Estimated by a model fitted to DFT

A Sc atom occupying a B site beside Ni in place of one B atom in bulk hexagonal BN was studied in ML-HSE06 (remark: shallow levels aren't counted), where its E(0/-1) − E_VBM equals 2.21 eV.

Sn at a site normally held by C and a vacant C site on neighbouring sites in zinc-blende SiC was studied in estimated HSE06 (remark: shallow levels aren't counted), where its +2/0 charge-state transition energy above the VBM equals 1.56 eV.

Within estimated HSE06, Ag on In's site next to Al on In's site in bixbyite In2O3 (Ia-3) (remark: shallow levels aren't counted) is found to have a transition level above valence band (0/-1) of 1.22 eV.

A Fe atom occupying a Zr site paired with interstitial Zr in monoclinic ZrO2 was studied in estimated HSE06 (remark: shallow levels aren't counted), where its -1/-2 charge-state transition energy above the VBM equals 4.87 eV.